CoCr3SrSi4O14 (Im-3) / ML-r2SCAN+U / estimated least direct gap slope with log volume: -1.9 eV
TiFeOsSi (F-43m) / ML-r2SCAN meta-GGA / estimated least direct gap slope with log volume: -0.6 eV
InNiLi2F7 (P2/c) / ML-r2SCAN+U / estimated least direct gap slope with log volume: -0.7 eV
Li6NI3 (Pnnm) / ML-r2SCAN meta-GGA / estimated least direct gap slope with log volume: -2.6 eV